Neural-network predictions (not calculations):

Calculations on InGaP₂(001) [zincblende (100)]/cubic PbTiO₃(100) with ML-r2SCAN+rVV10 yield a shortest distance across of 2.0 Å. Calculations on AlInP₂(112) [zincblende (110)]/InGaSb₂(100) [zincblende (110)] with ML-r2SCAN+rVV10 yield a shortest distance across of 2.5 Å. Calculations on P63/mmc Ti2AlC(0001) on Pm-3m CsPbCl3(110), fit 3 with ML-r2SCAN+rVV10 yield a shortest distance across of 2.4 Å. Calculations on P3121 AlAsO4(0001) on Pnnm FeP2(010) with ML-r2SCAN+rVV10 yield a shortest distance across of 1.7 Å. With ML-r2SCAN+rVV10, we obtain for P63/mmc Ho(10-11) on P63mc BeO(0001)A a shortest distance across of 2.2 Å. With ML-r2SCAN+rVV10, we obtain for Pm-3n Nb3Pt(110) on P21/m HfS3(001) a shortest distance across of 2.4 Å. Calculations on TiC(100)/Ta(110) with ML-r2SCAN+rVV10 yield a shortest distance across of 2.2 Å. Calculations on Zr₂Si(211)/ZrSiTe₄(010) [Cmc2₁] with ML-r2SCAN+rVV10 yield a shortest distance across of 2.7 Å.